1. BAsO4(100) grown on GeSe(100): ML-r2SCAN+rVV10 (remark: this method failed a lab check) work of separation 0.17 J/m²
2. CaHCl(001) grown on LaCuO2(11-20), fit 4: ML-r2SCAN+rVV10 (remark: this method failed a lab check) work of separation 0.34 J/m²
3. Fm-3m PbTe(111) on I4/mmm Sr4P2O(110): ML-r2SCAN+rVV10 (remark: this method failed a lab check) work of separation 1.01 J/m²
4. cubic HfO2(111) grown on TbPO4(110): ML-r2SCAN+rVV10 (remark: this method failed a lab check) work of separation 1.50 J/m²
5. BeO(10-10) grown on Sb2Se3(100): ML-r2SCAN+rVV10 (remark: this method failed a lab check) work of separation 0.32 J/m²
6. Pm-3m Pd3Sn(110) on Pm-3m SrTiO3(110): ML-r2SCAN+rVV10 (remark: this method failed a lab check) work of separation 1.28 J/m²
7. R-3m Ba3As2O8(0001) on Im-3m Ta(110): ML-r2SCAN+rVV10 (remark: this method failed a lab check) work of separation 1.22 J/m²
8. ZnF2(100) grown on InAs(110): ML-r2SCAN+rVV10 (remark: this method failed a lab check) work of separation 0.73 J/m²